Q: What does an ML model of a dielectric-dependent hybrid with spin–orbit coupling give for Pb0.5Ba0.5SnO3/BiGaO3 grown on Ca0.5Pb0.5HfO3(001) (remark: this method failed a lab check)?
A: The ΔE_c (BiGaO3 relative to Ba0.5Pb0.5SnO3) is 0.77 eV.

Q: What does an ML model of a dielectric-dependent hybrid with spin–orbit coupling give for Na0.5K0.5TaO3/CaHfO3 grown on LaInO3(001) (remark: this method failed a lab check)?
A: The ΔE_c (CaHfO3 relative to K0.5Na0.5TaO3) is 2.51 eV.

Q: What does an ML model of a dielectric-dependent hybrid with spin–orbit coupling give for BaTi0.25Zr0.75O3/AgNbO3 grown on BaTiO3(001) (remark: this method failed a lab check)?
A: The ΔE_c (AgNbO3 relative to BaZr0.75Ti0.25O3) is -1.15 eV.

Q: What does an ML model of a dielectric-dependent hybrid with spin–orbit coupling give for β-Al1.5In0.25Ga0.25O3/β-Al0.25In0.25Ga1.5O3 grown on β-Ga2O3(010) (remark: this method failed a lab check)?
A: The ΔE_c (β-Al0.25In0.25Ga1.5O3 relative to β-Al1.5In0.25Ga0.25O3) is -0.97 eV.

Q: What does an ML model of a dielectric-dependent hybrid with spin–orbit coupling give for Na0.5K0.5SbO3/SrGe0.25Zr0.75O3 grown on Ba0.5Sr0.5HfO3(001) (remark: this method failed a lab check)?
A: The ΔE_c (SrZr0.75Ge0.25O3 relative to K0.5Na0.5SbO3) is 3.95 eV.

Q: What does an ML model of a dielectric-dependent hybrid with spin–orbit coupling give for La0.5Y0.5Al0.5In0.5O3/Pb0.5Ba0.5TiO3 grown on GdScO3(001) (remark: this method failed a lab check)?
A: The ΔE_c (Ba0.5Pb0.5TiO3 relative to La0.5Y0.5Al0.5In0.5O3) is -2.69 eV.

Task: estimate the ML model of a dielectric-dependent hybrid with spin–orbit coupling result for β-AlGaO3/β-Al0.5In0.25Ga1.25O3 grown on β-Al1.5In0.25Ga0.25O3(010) (remark: this method failed a lab check).
Answer: ΔE_c (β-Al0.5In0.25Ga1.25O3 relative to β-AlGaO3) -0.94 eV

Task: estimate the ML model of a dielectric-dependent hybrid with spin–orbit coupling result for β-Ga1.75Al0.25O3/β-Ga2O3 grown on β-Al0.5In0.5GaO3(001) (remark: this method failed a lab check).
Answer: ΔE_c (β-Ga2O3 relative to β-Al0.25Ga1.75O3) -0.18 eV

Task: estimate the ML model of a dielectric-dependent hybrid with spin–orbit coupling result for KNbO3/PbTiO3 on KTaO3(001) (remark: this method failed a lab check).
Answer: ΔE_c (PbTiO3 relative to KNbO3) 0.47 eV

Task: estimate the ML model of a dielectric-dependent hybrid with spin–orbit coupling result for NaNbO3/CaHfO3 grown on NaSbO3(001) (remark: this method failed a lab check).
Answer: ΔE_c (CaHfO3 relative to NaNbO3) 3.02 eV

Q: What does an ML model of a dielectric-dependent hybrid with spin–orbit coupling give for β-Ga1.5In0.5O3/β-Ga2O3 grown on β-Ga2O3(010) (remark: this method failed a lab check)?
A: The ΔE_c (β-Ga2O3 relative to β-In0.5Ga1.5O3) is 0.50 eV.

Q: What does an ML model of a dielectric-dependent hybrid with spin–orbit coupling give for PbTi0.5Sn0.5O3/Ba0.5Sr0.5Zr0.75Sn0.25O3 grown on Ba0.5Sr0.5Hf0.5Sn0.5O3(001) (remark: this method failed a lab check)?
A: The ΔE_c (Ba0.5Sr0.5Zr0.75Sn0.25O3 relative to PbSn0.5Ti0.5O3) is 1.72 eV.